Machine-learning estimates, not calculations

Q: What does ML-estimated r²SCAN+rVV10 give for Ag3PS4(100) [Pmn2_1] grown on CsPbF3(100) [Pm-3m]?
A: The work of interfacial separation is 0.5 J/m².

Task: estimate the ML-estimated r²SCAN+rVV10 result for PtSn2(111) [Fm-3m] grown on Tm(0001) [P6_3/mmc].
Answer: work of interfacial separation 2.75 J/m²

Q: What does ML-estimated r²SCAN+rVV10 give for YZn(111) [Pm-3m] grown on MoS2(0001) [R3m] (remark: this method failed a lab check: work of separation)?
A: The work of interfacial separation is 1.44 J/m².

Task: estimate the ML-estimated r²SCAN+rVV10 result for CuMnAs(100) [P4/nmm] grown on TaAs(001) [I4_1md].
Answer: work of interfacial separation 3.46 J/m²

Task: estimate the ML-estimated r²SCAN+rVV10 result for Li(110) in contact with W2C(101) (remark: this method has passed no lab check, and failed one on pairs that react).
Answer: work of separation (WoS) 2.58 J/m²

Q: What does ML-estimated r²SCAN+rVV10 give for Zr(10-11) [P6_3/mmc] grown on SrMg2As2(0001) [P-3m1] (remark: this method failed a lab check: work of separation)?
A: The work of interfacial separation is 1.62 J/m².

Task: estimate the ML-estimated r²SCAN+rVV10 result for W(110) in contact with Ti-terminated PbTiO3(100) (remark: this method failed a lab check: a work of adhesion's change between two substrates).
Answer: work of separation (WoS) 2.44 J/m²

Task: estimate the ML-estimated r²SCAN+rVV10 result for GaAs(100) [F-43m] grown on Cu3VSe4(100) [P-43m].
Answer: work of interfacial separation 0.94 J/m²

Task: estimate the ML-estimated r²SCAN+rVV10 result for R-3m B6As(10-11) on Pm-3m Rb3AuO(110).
Answer: work of interfacial separation 0.53 J/m²

Task: estimate the ML-estimated r²SCAN+rVV10 result for In(101) [I4/mmm] grown on Gd3BiO3(001) [C2/m] (remark: this method failed a lab check: work of separation).
Answer: work of interfacial separation 0.84 J/m²

Task: estimate the ML-estimated r²SCAN+rVV10 result for Mo5Si3(101) [I4/mcm] grown on Nb2O5(100) [C2/c] (remark: this method failed a lab check: work of separation).
Answer: work of interfacial separation 2.04 J/m²

Task: estimate the ML-estimated r²SCAN+rVV10 result for Rh(110) [Fm-3m] grown on SrS(100) [Fm-3m] (remark: this method failed a lab check: work of separation).
Answer: work of interfacial separation 1.46 J/m²